Surrogate-model predictions

A Ca_B substitution beside aluminum in place of one boron atom in hexagonal BN was studied in ML-estimated HSE06, where its fixed-charge binding energy for Al_B(0) + Ca_B(0) → Al_B–Ca_B(0) equals 0.72 eV.

A complex of Be at an In site and Zr substituting for In in InGaZnO4 (space group P2/m) (an ordered alloy) was studied in estimated HSE06, where its pair binding energy at total charge 0 equals 0.5 eV.

Within estimated HSE06, the O_C-Be_i pair in C (space group Fd-3m) is found to have a charge-conserving binding energy for O_C(0) + Be_i(0) → O_C–Be_i(0) of 3.77 eV.

Within estimated HSE06, B on Ga's site next to interstitial Ni in wurtzite GaN (space group P63mc) is found to have a pair binding energy for a Fermi level at the valence band's top of 0.99 eV.